Machine-learning estimates for known or invented materials (not first-principles results)

| formula | theory | remark | formation energy E_f [eV per atom] |
|---|---|---|---|
| amorphous Zr23As37Te26Se14 | ML-r²SCAN+rVV10 | a learned potential made the glass | -0.45 |
| amorphous Se71Sr18Zn11 oxide | ML-r²SCAN+rVV10 | a learned potential made the glass | -1.49 |
| amorphous In16Sb27Si9S48 | ML-r²SCAN+rVV10 | a learned potential made the glass | -0.38 |
| amorphous Ge29Sb13Zr27Se31 | ML-r²SCAN+rVV10 | a learned potential made the glass | -0.60 |
| amorphous Si0.7Mg0.23Ca0.07O1.174N0.351 | ML-r²SCAN+rVV10 | a learned potential made the glass | -2.53 |
| amorphous Al98Te2 oxide | ML-r²SCAN+rVV10 | a learned potential made the glass | -3.19 |
| Al49La25Co15Zr11 glass | ML-r²SCAN | a learned potential made the glass | -0.27 |
| amorphous Sb26Ge18In39Se17 | ML-r²SCAN+rVV10 | a learned potential made the glass | -0.12 |
| amorphous (SnO2)0.415(In2O3)0.182(ZnO)0.327(Ga2O3)0.075 | ML-r²SCAN+rVV10 | a learned potential made the glass | -1.75 |
| amorphous (ZnO)0.844(K2O)0.087(Na2O)0.069 | ML-r²SCAN+rVV10 | a learned potential made the glass | -1.58 |
| amorphous (ZrO2)0.451(Bi2O3)0.22(HfO2)0.329 | ML-r²SCAN+rVV10 | a learned potential made the glass | -2.90 |
| amorphous (ZrO2)0.551(Nb2O5)0.232(Ta2O5)0.217 | ML-r²SCAN+rVV10 | a learned potential made the glass | -3.19 |
| amorphous La45Ga29Al26 oxide | ML-r²SCAN+rVV10 | a learned potential made the glass | -3.14 |
| amorphous Sn52In40Ge8 oxide | ML-r²SCAN+rVV10 | a learned potential made the glass | -1.76 |
| amorphous (ZrO2)0.742(La2O3)0.151(Ta2O5)0.107 | ML-r²SCAN+rVV10 | a learned potential made the glass | -3.61 |
| amorphous Nb54Pt22W16Si8 oxide | ML-r²SCAN+rVV10 | a learned potential made the glass | -2.48 |
| amorphous La45Ga36Se19 | ML-r²SCAN+rVV10 | a learned potential made the glass | -0.99 |
| amorphous Si0.55Zr0.35Mg0.1O0.688N0.808 | ML-r²SCAN+rVV10 | a learned potential made the glass | -2.13 |
| amorphous Al9Si59Te32 | ML-r²SCAN+rVV10 | a learned potential made the glass | 0.04 |
| amorphous Si0.79Ca0.16B0.05O0.591N0.816 | ML-r²SCAN+rVV10 | a learned potential made the glass | -1.87 |
| amorphous Sb33Ge17Se50 | ML-r²SCAN+rVV10 | a learned potential made the glass | -0.12 |
| amorphous Si0.93Ca0.07O0.413N1.011 | ML-r²SCAN+rVV10 | a learned potential made the glass | -1.58 |
| amorphous Ag48In34Ge18 oxide | ML-r²SCAN+rVV10 | a learned potential made the glass | -1.36 |
| amorphous B25C6N29H40 (at.%, mass density 2.136 g cm⁻³) | ML-r²SCAN+rVV10 | a learned potential made the glass | -0.50 |